Mn$_4$O$_{12}$Sn [C2, no. 5]
functional: ML-r2SCAN shifted to the HSE06 gap
predicted energy difference ΔE (absorption onset minus band gap): 0.046 eV